Properties predicted by machine learning for real and hypothetical materials (not simulated directly).

[ML-HSE06+SOC] Ga0.0625Al0.9375Sb–AlSb0.5As0.5 heterointerface grown on AlAs0.5Sb0.5(001) (remark: this method failed a lab check): conduction band offset (second layer relative to the first layer) = -0.02 eV
[ML-HSE06+SOC] InP0.8125As0.1875–InP heterointerface grown on InAs(001) (remark: this method failed a lab check): conduction band offset (second layer relative to the first layer) = 0.09 eV